These calculated values have been blurred a little, so none is exact.

Turning to PtSe2 on SnSe2, the approximate r²SCAN+rVV10 with HSE06 band edges barrier height for electrons going from SnSe2 to PtSe2 amounts to about 0.42 eV.
Approximate r²SCAN+rVV10 with HSE06 band edges | the tungsten disulfide/tin diselenide vdW heterojunction (remark: this method failed a lab check: barrier for holes) | barrier height for holes going from SnSe2 to WS2 | about -0.90 eV
Here the complex binding energy (Ba_Hf (q = +1) + Lu_Hf (q = -1) → (Ba_Hf–Lu_Hf) (q = 0), positive if bound) for Ba on Hf's site next to Lu on Hf's site in monoclinic HfO2 (P21/c) (remark: the host may rearrange around Ba_Hf–Lu_Hf(0); the host may rearrange around Ba_Hf(+1); a lower state of Ba_Hf(+1) may be missing) is given by approximate HSE06 as about 0.35 eV.
Based on approximate r²SCAN (VASP, relaxed, spin orbit: False), the electron Schottky barrier shift ΔφBn for sample 2 of the Si/amorphous Ti0.62Si0.38 junction with Si replaced by Sn at site 11 of the film (neighbour shell of 6 Ti and 2 Si) is estimated at -0.1 eV.
Going by approximate HSE06, the complex binding energy (neutral defects, positive if bound) for interstitial carbon next to sulfur on a lattice site in elemental silicon-I (remark: S_Si–C_i(0) can rearrange into a lower defect; S_Si–C_i(0) has rearranged away from the named sites; S_Si–C_i can rearrange into a lower defect) should be 2.85 eV.
We report the approximate HSE06 complex binding energy (Si_Ge (q = 0) + Sn_Ge (q = 0) → (Si_Ge–Sn_Ge) (q = 0), positive if bound) for tin on a lattice site next to silicon on a lattice site in diamond-cubic germanium (Fd-3m, #227) as 0.01 eV.
